Estimated by a model fitted to DFT

tetragonal Cr5B3(101) on wurtzite-stannite Cu2MgSiS4(010) | estimated r²SCAN+rVV10 (remark: this method failed a lab check: work of separation) | work of separation per unit area 2.18 J/m2